Approximate values from a learned model for known or invented materials (not calculations).

* IrCu4Ga (Cmmm): ML-r2SCAN meta-GGA interband contribution to ε_2 at 0.5 eV 56
* trigonal LaCaS2P2 (P3m1, no. 156): ML-r2SCAN meta-GGA interband contribution to ε_2 at 0.5 eV 2.21
* rhombohedral Mg8LaSr3 (R3m, no. 160): ML-r2SCAN meta-GGA interband contribution to ε_2 at 0.5 eV 110
* hexagonal Ca2Sr3Sb5As5 (P-6m2, no. 187): ML-r2SCAN meta-GGA interband contribution to ε_2 at 0.5 eV 11.7
* hexagonal Au2Ba2SbP (P-6m2, no. 187): ML-r2SCAN+rVV10 interband contribution to ε_2 at 0.5 eV 7.0
* monoclinic Sn2CoLa2 (C2/m, no. 12): ML-r2SCAN meta-GGA interband contribution to ε_2 at 0.5 eV 31.5
* Ti3GeC2 MAX phase: ML-r2SCAN meta-GGA interband contribution to ε_2 at 0.5 eV 30.0
* tetragonal In4Cu4Sr (I4/m, no. 87): ML-r2SCAN meta-GGA interband contribution to ε_2 at 0.5 eV 35.9
* YSi2Ag2Pd (R-3): ML-r2SCAN meta-GGA interband contribution to ε_2 at 0.5 eV 49
* tetragonal Sr6CuAs10Pt15 (I4/mmm, no. 139): ML-r2SCAN meta-GGA interband contribution to ε_2 at 0.5 eV 58
* orthorhombic Al2PtRhLa2 (Cmmm, no. 65): ML-r2SCAN meta-GGA interband contribution to ε_2 at 0.5 eV 62
* tetragonal Pt5Ga3MnLa5Ca2 (P-4m2, no. 115): ML-r2SCAN meta-GGA interband contribution to ε_2 at 0.5 eV 65